Estimated by a model fitted to DFT

Formula, Method, Remark, Ideal work of separation [J m⁻²]
cubic CoSi(111) on hexagonal Sc2O2S(0001), ML-predicted r2SCAN+rVV10, this method failed a lab check: work of separation, 2.01